Estimates for ideal, clean interfaces

[surrogate r²SCAN+rVV10] trigonal TiTe2(0001) on cubic ScRh3(111): work of separation = 1.76 J/m²
[surrogate r²SCAN+rVV10] hexagonal Mg(0001) on trigonal ZrTe2(0001): work of separation = 0.58 J/m²
[surrogate r²SCAN+rVV10] Fm-3m Co2FeAl(111) on Cmcm CaAg(010): work of separation = 2.34 J/m²
[surrogate r²SCAN+rVV10] rhombohedral PdCoO2(01-12) on cubic LaZn(110): work of separation = 2.95 J/m²
[surrogate r²SCAN+rVV10] tetragonal BaMoO4(001) on cubic Cu3VS4(100): work of separation = 0.63 J/m²
[surrogate r²SCAN+rVV10] tetragonal BaTe3(001) on tetragonal BaO2(001): work of separation = 0.25 J/m²
[surrogate r²SCAN+rVV10] cubic Pb(110) on tetragonal Nb5Si3(100): work of separation = 2.28 J/m²
[surrogate r²SCAN+rVV10] tetragonal TiAl(001) on orthorhombic CsO(010) (remark: this method failed a lab check: work of separation): work of separation = 2.54 J/m²
[surrogate r²SCAN+rVV10] cubic Cu(111) on cubic Mo3Ge(111): work of separation = 3.36 J/m²
[surrogate r²SCAN+rVV10] Pnma Ru2Si(001) on Cmcm NbB(111): work of separation = 4.57 J/m²
[surrogate r²SCAN+rVV10] cubic ZnS(110) on cubic Lu2O3(110): work of separation = 1.39 J/m²
[surrogate r²SCAN+rVV10] hexagonal ZnO(10-10) on orthorhombic BaCO3(001): work of separation = 1.09 J/m²
[surrogate r²SCAN+rVV10] tetragonal CuAlS2(110) on trigonal Mg3Nb6O11(11-20): work of separation = 1.45 J/m²
[surrogate r²SCAN+rVV10] orthorhombic MoP2(010) on orthorhombic SrSi6N8(010) (remark: this method failed a lab check: work of separation): work of separation = 1.2 J/m²
[surrogate r²SCAN+rVV10] tetragonal W5Si3(101) on rhombohedral HgIn(01-12): work of separation = 2.06 J/m²
[surrogate r²SCAN+rVV10] Os(0001) on S-ended Ti2SC(0001) (211 MAX structure) (remark: this method has passed no lab check, and failed one on pairs that react): work of separation = 2.47 J/m²
[surrogate r²SCAN+rVV10] I4/mmm Mn2Au(110) on P6/mmm BaAg5(10-10): work of separation = 1.77 J/m²
[surrogate r²SCAN+rVV10] tetragonal TiAl(101) on orthorhombic Ta3N5(001) (remark: this method failed a lab check: work of separation): work of separation = 3.12 J/m²
[surrogate r²SCAN+rVV10] cubic AuZn(111) on cubic NdTe(100): work of separation = 1.51 J/m²
[surrogate r²SCAN+rVV10] cubic LaH2(111) on orthorhombic Pt2Ge3(001): work of separation = 2 J/m²
[surrogate r²SCAN+rVV10] cubic Cu(111) on cubic KCl(100) (remark: this method failed a lab check: work of separation): work of separation = 0.34 J/m²
[surrogate r²SCAN+rVV10] hexagonal TaGe2(10-11) on hexagonal Er(0001): work of separation = 3.24 J/m²
[surrogate r²SCAN+rVV10] orthorhombic Ag3Sn(100) on cubic GaAs(110) (remark: this method failed a lab check: work of separation): work of separation = 0.9 J/m²
[surrogate r²SCAN+rVV10] cubic SnTe(110) on rhombohedral Ca2PI(10-14): work of separation = 0.59 J/m²